Estimates, from a fitted model

Columns: ML-estimated unit-cell parameter a [Å]; ML-estimated volume per atom V₀ [Å^3]; ML-estimated compression modulus [GPa]; ML-estimated room-temperature thermal conductivity [W/(m K)]
Fe0.25Mn0.25Cd0.25In0.17V0.3P0.7Se3 (R-3) is 9.41 24.2 39 1.33
Rb2SeBr6 (Fm-3m) is 10.64 32.3 16 0.57
Ga3SBr7 (P3m1, trigonal) is 7.89 30.8 13 1.13
Tl2NiMnN6O12 (Fm-3) is 9.96 13.11 36 1.20
AlHo3P (Pm-3m, cubic) is 5.043 23.9 77 14.8
Na2TiGe3O9 (P63/m, hexagonal) is 7.66 12.56 80 2.57
Zr2FeAl (P63/mmc) is 5.082 17.99 120 11.2
Sm4Co3Sn16 (P4/mmm) is 4.980 23.5 71 16.5